Wherever a method is named below, the value is a machine-learned estimate of what it would give, not a calculation or measurement. Some random noise has been added.

Estimated work of separation (relaxed, with the impurity staying on whichever surface gives the lower energy) for Hf-terminated HfB2(0001) (aluminium diboride type) covered first with 8.8 atoms of H per square nanometre and then with Sb(0001) (remark: this method has passed no lab check, and failed one on pairs that react) (estimated r²SCAN+rVV10): 1.0 J m⁻².
Applied to a film of CuZn(110) on TaSi2(11-21) (C40 type) with 13.0 atoms/nm² of N at the interface (remark: this method has passed no lab check, and failed one on pairs that react), estimated r²SCAN+rVV10 gives the impurity-modified work of separation as 1.2 J m⁻².
Estimated r²SCAN puts the interfacial work of separation (both surfaces relaxed, impurity retained by the one that binds it more strongly) for the W(110)/Ti5Si3(10-10) (Mn5Si3 type) junction incorporating C at an areal density of 4.6 nm^-2 (remark: not checked against measurements) at 4.7 J m⁻².
Method: estimated r²SCAN+rVV10; property: relaxed work of adhesion; structure: a layer of Fe(110) on a substrate of NiGe(210) (MnP type) with 4.0 atoms/nm² of O sandwiched between them (remark: this method has passed no lab check, and failed one on pairs that react); value: about 2.15 J m⁻².
The estimated r²SCAN prediction for the relaxed film-substrate work of separation of Ti-terminated PbTiO3(100) (tetragonal perovskite type) covered first with Mg at a coverage of 0.70 ML and then with Ru(0001) (remark: not checked against measurements) is about 1.4 J m⁻².
The estimated r²SCAN+rVV10 result for the interfacial work of separation (both surfaces relaxed, impurity retained by the one that binds it more strongly) of Cu(001) on TaN(001) (rock salt structure) with F at 12.5 atoms per nm² trapped beneath the film (remark: this method has passed no lab check, and failed one on pairs that react) is about 1.10 J m⁻².
Checked the estimated r²SCAN+rVV10 work of separation for SiC(110) (zinc blende structure) coated with Au(111), with H at a coverage of 3/4 ML at the boundary (remark: this method failed its lab check) and got 0.36 J m⁻².
Estimated r²SCAN predicts the relaxed interfacial work of separation for Rh(001) in contact with HfO2(-111) (baddeleyite structure) across an interface containing F at 6.9 atoms per nm² (remark: not checked against measurements) to be about 1.42 J m⁻².
The estimated r²SCAN+rVV10 prediction for the relaxed interfacial work of separation of BaO-terminated BaZrO3(001) (cubic perovskite type) covered first with B at a dose of 1.1e15 cm^-2 and then with Sr(001) (remark: this method failed a lab check: a work of adhesion's change between two substrates) is 0.9 J m⁻².
Result for Rh(001) on PdCoO2(01-12) (delafossite type) with O at 3/4 monolayer coverage where the two meet (remark: this method has passed no lab check, and failed one on pairs that react), estimated r²SCAN+rVV10 level, relaxed separation energy per unit area: about 1.50 J m⁻².
In this work, the work of separation after relaxation for an overlayer of Ag(001) on Ti-terminated Ti2SC(0001) (211 MAX type) with 9.4e14 atoms/cm² of P at the buried interface (remark: this method has passed no lab check, and failed one on pairs that react) at the estimated r²SCAN+rVV10 level is about 1.33 J m⁻².
Turning to an interface holding 10.5 atoms/nm² of B between Al(111) and TiSi-terminated Ti5Si3(0001) (Mn5Si3 type) (remark: not checked against measurements), the estimated r²SCAN relaxed work of separation amounts to 2.33 J m⁻².
Estimated r²SCAN+rVV10 predicts the separation energy per unit area (after relaxation, impurity kept on the side that minimizes the energy) for In(101) on ZrO2(001) (baddeleyite structure) with B at 4.5 atoms per nm² trapped beneath the film (remark: this method failed a lab check: a work of adhesion's change between two substrates) to be about 0.48 J m⁻².
The entry for the TiAl(101)/HfO2(-111) (baddeleyite structure) stack with N at a dose of 7.6e14 cm^-2 between the layers (remark: this method failed a lab check: a work of adhesion's change between two substrates) records the estimated r²SCAN+rVV10 work of separation (relaxed, with the impurity staying on whichever surface gives the lower energy) as 1.7 J m⁻².
Within estimated r²SCAN, the relaxed film-substrate work of separation for the Nb(110)/NaCl(110) (rock salt type) interface after the addition of 9.9e14 atoms/cm² of F (remark: not checked against measurements) comes to 0.28 J m⁻².
Within the estimated r²SCAN+rVV10 approximation, the impurity-modified work of separation for the Pd(001)-on-YOF(0001) (rhombohedral oxyfluoride type) interface carrying H at a coverage of 1.07 ML (remark: this method failed a lab check: a work of adhesion's change between two substrates) takes the value about 0.5 J m⁻².
